{"compound": "In₀.₅Al₀.₀₆₂₅Ga₀.₄₃₇₅As/InAs heterostructure (substrate: AlAs₀.₆₂₅Sb₀.₃₇₅(001))", "method": "ML-HSE06+SOC", "remark": "this method failed a lab check", "hole barrier from the first layer into the second [eV]": -0.2}
{"compound": "In0.5625Ga0.4375As/In0.8125Al0.1875As0.75P0.25 on InP(001)", "method": "ML-HSE06+SOC", "remark": "this method failed a lab check", "hole barrier from the first layer into the second [eV]": 0.2}